Within ML-r2SCAN+rVV10, Ca9Sb2Te6 (P-31m) is found to have a bulk elastic modulus of 35.9 GPa.